Surrogate-model predictions

ML-estimated r2SCAN+rVV10 predicts that hexagonal Ta₂GaC (0001) deposited on monoclinic SrBi₂O₄ (100) (remark: this method failed a lab check: work of separation) has a work of separation of 1.36 J m-2.
ML-estimated r2SCAN+rVV10 gives hexagonal Co (101̄1) deposited on orthorhombic Cu₂ZnSiS₄ (010) (remark: this method failed a lab check: work of separation) a work of separation of 1.5 J m-2.